Surrogate-model predictions

surrogate HSE06 run on baddeleyite-type HfO₂, Ca-on-Hf substitution neighboring a Re-on-Hf substitution (remark: shallow levels aren't counted) finished: (-/2-) level relative to the valence band maximum = 4.2 eV
ML-HSE06 run on 4H-SiC (P63mc), Ge on C's site next to Mg on Si's site (remark: shallow levels aren't counted) finished: (-/2-) level relative to the valence band maximum = 2.13 eV
estimated HSE06 run on diamond cubic Si (Fd3̄m), S substitutional neighboring an interstitial Li atom (remark: shallow levels aren't counted) finished: (2+/+) level relative to the valence band maximum = 0.06 eV
ML-HSE06 run on β-Si₃N₄, B-on-Si substitution neighboring a C-on-N substitution (remark: shallow levels aren't counted) finished: (0/-) level relative to the valence band maximum = 2.46 eV